Approximate values from a learned model for known or invented materials.

Cs$_2$Ca$_3$Ag$_3$RuO$_8$ [P$\bar{1}$, No. 2], (10$\bar{2}$) slab by ML-r²SCAN => ionization potential 3.26 eV
CH$_6$BeCl$_3$P [Pc, No. 7], point defect $\mathrm{S_{Cl}}$ by an ML model of the study of a defect (r2SCAN+rVV10, against HSE06's band edges, with one trapped carrier's self-interaction removed) (remark: further charges may be stable) => formation energy of the defect with the Fermi level at mid-gap, under growth conditions that favour it 1.25 eV
YBi$_2$Mn$_3$O$_{11}$ [Pn$\bar{3}$, No. 201] by ML-r²SCAN => shear modulus μ 88 GPa
GeSi$_7$ [P$\bar{4}$3m, No. 215] by ML-HSE => ion-clamped dielectric constant 11.4
Ti7V2Cr2B9C3 [P-6m2] by ML-r²SCAN => shear modulus μ 212 GPa
Sr2HfH8 [Imm2] by ML-r²SCAN => hole effective mass 1.24 mₑ
SrYPSe [R3m, No. 160] by ML-HSE => ion-clamped dielectric constant 7.02
P63/mmc Co(0001) on P-3m1 HfS2(0001) by ML-r2SCAN+rVV10 with HSE06 band edges (remark: this method failed a lab check) => n-type Schottky barrier 0.23 eV